Task: estimate the ML-hybrid DFT (HSE06) result for a B_Si center in ordered MgSn0.5Si0.5P2 (No. 82) (remark: further charges may be stable).
Answer: (-/0) defect level above the top of the valence band 0.36 eV

Q: What does ML-DFT (r2SCAN) give for the platinum scandium fluoride PtScF6 (No. 2) (remark: without LO-TO splitting)?
A: The maximum zone-center phonon frequency (no LO-TO splitting) is 615 cm^-1.

Q: What does ML-r²SCAN+rVV10 give for amorphous silicon boron oxynitride (Si0.93B0.07O1.003N0.641) (remark: a learned potential made the glass)?
A: The mass density is 2.55 g cm⁻³.

Q: What does ML-DD-RSH-CAM give for a Zr_Zn center in ZnGeAsP (No. 9) (remark: further charges may be stable)?
A: The (-/0) defect level above the top of the valence band is 1.67 eV.

Task: estimate the ML-DFT (r2SCAN) result for amorphous La51Si30Al19 oxide (remark: a learned potential made the glass).
Answer: predicted band gap including tail states 4.40 eV

Task: estimate the ML-DFT (r2SCAN) result for SrHo3Ge10SbIr4 (No. 127).
Answer: bulk elastic modulus 114 GPa

Task: estimate the ML-DFT (r2SCAN) result for tungsten containing dissolved platinum at 550 kelvin.
Answer: grain-boundary segregation free energy ΔG_seg -1.75 eV

Q: What does ML-r²SCAN with HSE06 band edges give for interstitial Se in MgCd3Se4 (I-42m) (in the growth that favours it most) (remark: further charges may be stable)?
A: The defect formation energy E^f for a mid-gap Fermi level is 1.53 eV.

Q: What does ML-r²SCAN+U+rVV10 give for a (0001) slab of Ni2Ge(BO3)2 (No. 148)?
A: The IP is 5.58 eV.

Q: What does ML-r²SCAN+rVV10 give for the (001) surface of Cu2InGaS4 (I-42m) (from the bulk band edges)?
A: The IP is 4.87 eV.

Task: estimate the ML-r²SCAN+rVV10 result for amorphous Te0.38Ge0.28Se0.22P0.12 (remark: a learned potential made the glass).
Answer: mass density 4.81 g cm⁻³

Q: What does ML-DFT (r2SCAN) give for amorphous Te0.44Ge0.31Si0.25 (remark: a learned potential made the glass)?
A: The total dielectric constant (electronic + ionic) is 18.6.